Predictions of a model fitted to DFT for materials that may not exist.

ML-r2SCAN predicts that LaSc2Zn3 (P4/mmm, #123) has an ε″ (interband, 1.25 eV) of 25.5.

ML-r2SCAN predicts that SZn2 (I4/mmm) has an ε″ (interband, 1.25 eV) of 4.41.

ML-r2SCAN gives LaMgPd2Au4 (Amm2, #38) an ε″ (interband, 1.25 eV) of 27.0.

ML-r2SCAN predicts that Sc2ZrRh3Sn3 (Amm2) has an ε″ (interband, 1.25 eV) of 17.9.

ML-r2SCAN predicts that Sc6NiBi2 (P-62m) has an ε″ (interband, 1.25 eV) of 20.2.

ML-r2SCAN gives Ba4AuGe3 (Pmm2, #25) an ε″ (interband, 1.25 eV) of 12.3.

ML-r2SCAN gives Ni9ZrGe2 (P4/mmm, #123) an ε″ (interband, 1.25 eV) of 62.

ML-r2SCAN gives Ti3NbC4 (I4/mmm, #139) an ε″ (interband, 1.25 eV) of 8.1.

ML-r2SCAN gives Pd6Ni5As (P-6m2, #187) an ε″ (interband, 1.25 eV) of 38.2.

ML-r2SCAN gives ordered Ag2Ge0.5Sn0.5 (Imma, #74) an ε″ (interband, 1.25 eV) of 34.2.

ML-r2SCAN predicts that Ti2MnIr (Fm-3m) has an ε″ (interband, 1.25 eV) of 18.3.

ML-r2SCAN gives Mg2Os4Co3 (Cmce, #64) an ε″ (interband, 1.25 eV) of 46.6.

ML-r2SCAN predicts that Ti2Rh9Au (P4/mmm) has an ε″ (interband, 1.25 eV) of 61.

ML-r2SCAN gives Sc13Mn2GaCu3 (C2/m, #12) an ε″ (interband, 1.25 eV) of 29.0.

ML-r2SCAN gives La2Am2Sc7AlO3 (P4/mmm, #123) an ε″ (interband, 1.25 eV) of 26.4.

ML-r2SCAN gives Ba3TiGa4Pd10Pt (I-4m2, #119) an ε″ (interband, 1.25 eV) of 28.0.

ML-r2SCAN predicts that ZnGa7Fe4Co20 (Pna2_1, #33) has an ε″ (interband, 1.25 eV) of 28.2.

ML-r2SCAN gives CaRuFe2C (P4/mmm, #123) an ε″ (interband, 1.25 eV) of 24.0.

ML-r2SCAN gives YCo2SiC (Cmcm) an ε″ (interband, 1.25 eV) of 24.3.

ML-r2SCAN gives La3Al6Ni4Au2 (Pmc2_1, #26) an ε″ (interband, 1.25 eV) of 26.5.

ML-r²SCAN+rVV10 predicts that Ca2AuAl (R3m, #160) has an ε″ (interband, 1.25 eV) of 14.6.

ML-r2SCAN predicts that CaSi2Pd5 (Immm) has an ε″ (interband, 1.25 eV) of 28.8.

ML-r²SCAN+rVV10 predicts that Ge4Sn3Bi2 (C2/m, #12) has an ε″ (interband, 1.25 eV) of 51.0.

ML-r2SCAN predicts that Co6IrS16F (P-43m, #215) has an ε″ (interband, 1.25 eV) of 5.43.

ML-r2SCAN gives TiCuGe2 (Pc, #7) an ε″ (interband, 1.25 eV) of 30.0.

ML-r2SCAN gives Fe6PtZn (P-6m2, #187) an ε″ (interband, 1.25 eV) of 30.6.

ML-r2SCAN predicts that Mg4Fe13Co5Pt2 (P4_2mc, #105) has an ε″ (interband, 1.25 eV) of 28.5.

ML-r2SCAN gives Mg2Ir4AlSn3 (P-4m2, #115) an ε″ (interband, 1.25 eV) of 25.4.

ML-r2SCAN gives Pr4Cu3Sb8 (P-42m, #111) an ε″ (interband, 1.25 eV) of 12.1.

ML-r2SCAN gives MgCo4Ir3 (C2/m, #12) an ε″ (interband, 1.25 eV) of 42.3.

ML-r2SCAN predicts that Pd2Ir2Cu (Immm) has an ε″ (interband, 1.25 eV) of 56.7.

ML-r2SCAN predicts that Rh3PtZn2 (Pmc2_1, #26) has an ε″ (interband, 1.25 eV) of 54.1.